Calculated results with some random noise added

{"compound": "AlAs", "system": "interstitial vanadium diffusion, doubly positive, unpaired electrons: 3", "method": "approximate r2SCAN", "migration barrier (in all three dimensions) [eV]": 1.68}
{"compound": "Al", "system": "V_Al-mediated Zn_Al diffusion", "method": "approximate r2SCAN", "migration barrier (in all three dimensions) [eV]": 0.5}
{"compound": "WS₂", "space_group": "P6₃/mmc", "system": "Feᵢ migration, bulk 2H, net charge 0, unpaired electrons: 2", "method": "approximate HSE06", "migration barrier (within the (0 0 1) plane) [eV]": 0.11}
{"compound": "GaAs", "space_group": "F-43m", "system": "Mg migration by the vacancy mechanism, zinc-blende, on Ga's site, paired with a vacancy of Ga, charge -4", "method": "approximate r2SCAN", "remark": "The guest and the vacancy have formal charges of one sign, so they may repel, and be kept together only by the definition; In r2SCAN a form with the empty site further from the guest, or the host further rearranged, lies up to 0.2 eV below the lowest compact form; The r2SCAN search in 216 sites also met a path whose top is at only about 1.8 eV", "migration barrier (in all three dimensions) [eV]": 2.44}
{"compound": "Y₃Al₅O₁₂", "space_group": "Ia3̄d", "system": "Nᵢ migration, garnet, triply positive", "method": "approximate HSE06", "migration barrier (in all three dimensions) [eV]": 1.43}
{"compound": "BAs", "space_group": "F-43m", "system": "In migration by the vacancy mechanism, zinc-blende, on B's site, paired with a vacancy of B, charge -3", "method": "approximate r2SCAN", "remark": "The r2SCAN search in 216 sites also met a path whose top is at only about 3.4 eV", "migration barrier (in all three dimensions) [eV]": 4.42}
{"compound": "Al₂O₃", "space_group": "R3̄c", "system": "Sᵢ migration, corundum, doubly negative", "method": "approximate r2SCAN", "migration barrier (in all three dimensions) [eV]": 2.87}
{"compound": "Ag", "space_group": "Fm-3m", "system": "Si migration by the vacancy mechanism, fcc, on Ag's site, paired with a vacancy of Ag", "method": "approximate r2SCAN", "migration barrier (in all three dimensions) [eV]": 0.43}
{"compound": "Ge", "system": "Ruᵢ migration, net charge 0, unpaired electrons: 2", "method": "approximate r2SCAN", "migration barrier (in all three dimensions) [eV]": 0.78}
{"compound": "HfO₂", "space_group": "P2₁/c", "system": "Alᵢ migration, monoclinic, triply positive", "method": "approximate r2SCAN", "migration barrier (within the (1 0 0) plane) [eV]": 1.7}
{"compound": "Y₂O₃", "space_group": "Ia3̄", "system": "Agᵢ migration, bixbyite, singly positive", "method": "approximate r2SCAN", "migration barrier (in all three dimensions) [eV]": 0.78}
{"compound": "ZnO", "space_group": "P63mc", "system": "Na migration by the interstitial mechanism, wurtzite, charge +1", "method": "approximate r2SCAN", "migration barrier (within the (0 0 1) plane) [eV]": 1.32}
{"compound": "SiC", "space_group": "P6₃mc", "system": "V_Si-mediated As_Si diffusion, 4H, doubly negative, unpaired electrons: 1", "method": "approximate HSE06", "migration barrier (within the (0 0 1) plane) [eV]": 2.52}
{"compound": "MgO", "system": "V_Mg-mediated Ga_Mg diffusion, singly negative", "method": "approximate HSE06", "migration barrier (in all three dimensions) [eV]": 2.09}
{"compound": "TiC", "space_group": "Fm3̄m", "system": "V_Ti-mediated Ge_Ti diffusion, rock-salt", "method": "approximate r2SCAN", "remark": "The search reached its limit of time before it had tried every likely hop, so a lower path is likelier than usual; The C atoms round a vacancy of Ti can bond to each other in many ways, of which a search meets only some", "migration barrier (in all three dimensions) [eV]": 4.25}
{"compound": "ordered Si₀.₅Ge₀.₅", "space_group": "F4̄3m", "system": "interstitial vanadium diffusion, ordered zinc-blende, net charge 0, unpaired electrons: 1", "method": "approximate HSE06", "remark": "If the spin changes on the way, to 5 unpaired electrons, the barrier in r2SCAN could be as low as 0.89 eV; If the spin changes on the way, to 5 unpaired electrons, the barrier in HSE06 could be as low as 0.68 eV; If the spin changes on the way, to 3 unpaired electrons, the barrier in r2SCAN could be as low as 1.07 eV; If the spin changes on the way, to 3 unpaired electrons, the barrier in HSE06 could be as low as 0.86 eV", "migration barrier (in all three dimensions) [eV]": 0.81}